Surrogate-model predictions

Crystal, System, Theory, "Pair binding energy ((B_Ti-Vac_Sr)′′′ formed from B_Ti′ + Vac_Sr′′, energy cost of separating the pair) [eV]"
tetragonal SrTiO3, strontium vacancy defect neighboring a boron-on-titanium substitution, surrogate HSE06, 0.03